Task: estimate the ML-HSE06 on a learned potential's paths result for V_Cu migration in Cu₂Ta₂O₇ (space group Fdd2, #43) (ion charge: 2, path: the easiest).
Answer: migration barrier 1.40 eV

Q: What does ML-r²SCAN with HSE06 band edges give for Hf3Ge2 on 4H-SiC(0001) (remark: this method failed a lab check)?
A: The Schottky barrier Φn is 0.95 eV.

Task: estimate the ML-r²SCAN+D3 result for amorphous Ge30Al25Se31S14 (remark: a learned potential made the glass).
Answer: estimated Eg (without band tails) 1.82 eV

Task: estimate the ML-HSE06+SOC result for the In₀.₃₁₂₅Ga₀.₆₈₇₅As₀.₇₅Sb₀.₂₅/InAs heterojunction (substrate: InP(001)) (remark: this method failed a lab check).
Answer: valence band step from InAs to In₀.₃₁₂₅Ga₀.₆₈₇₅As₀.₇₅Sb₀.₂₅ 0.13 eV

Task: estimate the ML-r²SCAN+rVV10 with HSE06 band edges result for a film of L12 VRh₃(110) on normal spinel MgIn₂S₄(100) (remark: this method failed a lab check).
Answer: Schottky barrier Φn 0.54 eV

Q: What does ML-r²SCAN+rVV10 with HSE06 band edges give for tetragonal Ba₃In₂O₆(001) deposited on cubic Ge(110)?
A: The valence band step from Ge to Ba₃In₂O₆ is -2.21 eV.

Q: What does ML-DD-r²SCANH with spin-orbit coupling give for LiNpUO₆ (space group C2/m, #12)?
A: The estimated Eg is 2.83 eV.

Task: estimate the ML-r²SCAN+rVV10 result for Na₅(CN₂)₂ (space group C2/m, #12).
Answer: estimated Eg 0.00 eV

Q: What does ML-r²SCAN give for Rh₅Sn₂Ge (space group Pbam, #55)?
A: The ωp is 2.35 eV.

Q: What does ML-r²SCAN+U give for Sr₃NiSb₂O₉ (space group P6₃mc, #186)?
A: The average electron effective mass is 0.36 m_e.

Task: estimate the ML-r²SCAN result for CaPd₆Sn (space group Cm, #8).
Answer: incompressibility 131 GPa

Q: What does ML-r²SCAN+rVV10 give for the PbFCl-type LaSF(001)/tetragonal Zr₃Ge(110) interface, coincidence cell 3 (remark: this method failed a lab check)?
A: The W_sep is 1.99 J m⁻².

Task: estimate the ML-r²SCAN result for the (0001) facet of Cu₃Rh (space group P6₃/mmc, #194).
Answer: work function 4.92 eV

Q: What does ML-r²SCAN+rVV10 give for a bilayer of Pd₂TlSe₃ (remark: this method failed a lab check)?
A: The work of separation W_sep is 0.526 J m⁻².

Q: What does ML-r²SCAN give for the (011) facet of Sc₂N (space group Pnnm, #58)?
A: The work function is 3.18 eV.

Q: What does ML-r²SCAN+rVV10 with HSE06 band edges give for C on As's site in GeSi2As3 (space group C2/m) (remark: further charges may be stable)?
A: The E(0/−1) - E_VBM is 0.16 eV.